Yb2Ru2O7 in P-62m | ML-HSE06 hybrid DFT | predicted band gap: 1.33 eV
plutonyl(VI) sulfate in No. 3 | ML-HSE06 hybrid DFT | predicted band gap: 3.20 eV
TiCd₂Ga₄SnO₁₂ in No. 148 | ML-HSE06 hybrid DFT | predicted band gap: 4.01 eV
BaSrCu2As2 in P-3m1 | ML-HSE06 hybrid DFT | predicted band gap: 0.25 eV
AlGa₃Co₄O₁₂ in No. 21 | ML-DD-r²SCANH with spin-orbit coupling | predicted band gap: 4.12 eV
Na2ZnPt2O6 in C2/m | ML-HSE06 hybrid DFT | predicted band gap: 3.63 eV
Li₂V₂FeCoH₂O₁₀ in No. 75 | ML-HSE06 hybrid DFT | predicted band gap: 3.22 eV
Sb₃As₂ in No. 166 | ML-HSE06 hybrid DFT | predicted band gap: 0.00 eV
CsIn(TeO₃)BrCl in No. 14 | ML-HSE06 hybrid DFT | predicted band gap: 4.62 eV
Rb₄AcNdF₁₀ in No. 6 | ML-DD-r²SCANH with spin-orbit coupling (remark: 4f levels left out) | predicted band gap: 10.98 eV
Rb4OI2 in Cmmm | ML-DD-r²SCANH with spin-orbit coupling | predicted band gap: 3.55 eV
Ag₄BiBe₇Sn₄Te₁₆ in No. 82 | ML-HSEsol | predicted band gap: 0.06 eV
SrMg₃Ga₂Si₂O₁₀F₂ in No. 5 | ML-HSE06 hybrid DFT | predicted band gap: 5.98 eV
Tl₃Si₂As₅S₈ in No. 21 | ML-HSE06 hybrid DFT | predicted band gap: 2.24 eV
Al₂Hf₂Se₇ in No. 227 | ML-HSE06 hybrid DFT | predicted band gap: 0.76 eV
Y2H4Se in R-3m | ML-HSE06 hybrid DFT | predicted band gap: 1.86 eV
Th₃Ni₃Sb₄ in No. 220 | ML-HSE06 hybrid DFT | predicted band gap: 0.84 eV
La₃TaSe₄ in No. 215 | ML-GW (G0W0 from r²SCAN) | predicted band gap: 0.35 eV
Si₈Sn₈Ge₈TeO₄₇ in No. 6 | ML-GW (G0W0 from r²SCAN) | predicted band gap: 3.41 eV
Ba₄Mg₂Cu₃Ag₃F₂₈ in No. 2 | ML-HSE06 hybrid DFT | predicted band gap: 1.71 eV
K₂IrCl₅·H₂O in No. 62 | ML-HSE06 hybrid DFT | predicted band gap: 3.54 eV
Sr₄MnRuO₈ in No. 65 | ML-HSE06 hybrid DFT | predicted band gap: 1.49 eV
CaHfN₂ in No. 186 | ML-HSE06 hybrid DFT | predicted band gap: 1.79 eV
CuNi₈Mo₂PdRh in No. 25 | ML-HSE06 hybrid DFT | predicted band gap: 0.00 eV